Q: What does ML-r²SCAN+rVV10 give for the (311) surface plane of lithium yttrium scandium selenide Li₃YSc₂Se₆ [C2/m, No. 12]?
A: The surface energy per unit area is 0.57 J m⁻².